trigonal MgCl2(0001)/BaCa2As2(0001) (P-3m1), coincidence cell 2
functional: ML-r2SCAN+rVV10
remark: this method failed a lab check
work of interfacial separation: 0.2 J/m^2